Estimates, from a fitted model

For each compound: ML-estimated band-gap energy [eV]; ML-estimated thermal conductivity [W/(m K)]; ML-estimated Debye temperature Θ_D [K]
NdKTeO is 2.75 2.21 216
Cs0.2K0.8F is 10.15 2.01 281
Mn0.85CdCo0.15Se2 is 2.27 2.25 195
NdOEuS2 is 1.63 2.17 275
K2InGaSe4 is 2.58 1.10 188
La3Cu0.96Tl0.04GeSe7 is 1.94 0.79 232
Cu2MgPb0.3Ge0.7Se4 is 1.51 1.28 238
AsPd0.08SI0.92 is 1.55 1.18 150
Ni0.95Cu0.05H2O2 is 3.09 6.7 483
Sm0.2Lu1.8O3 is 5.61 5.6 386
Cs3Tb0.65Sb1.35Br9 is 2.55 0.256 129
InLiSe6Si2 is 2.36 1.12 217
Pr3Si2IO8 is 4.85 1.92 376
BaIn2PbS6 is 1.79 0.74 225
Cd0.8Ga1.05Al1.05Ag0.1Te4 is 1.78 1.28 195
Mg0.6Ca0.4Be2P2 is 1.64 7.2 608
Ca3Fe2N4 is 0.72 7.1 431
LiAl0.13Ga0.87Se2 is 3.27 3.68 262
O2Co0.4Cu1.6Mg is 2.33 2.43 407
Dy3AlS6 is 2.92 1.58 295
LiLa2AsO6 is 4.79 3.21 449
KAg5Te3 is 0.60 0.210 137
La0.9212Sr0.0588FeO3 is 2.24 5.2 471
AuOBr0.88Cl0.12 is 1.40 1.69 152